Zr2NiPt3Ga2 (Cmc21) | ML-r²SCAN | ΔE_f -0.95 eV per atom
Ga4Fe3Ag2P6W2 (Cmc21) | ML-r²SCAN | estimated band gap 0.00 eV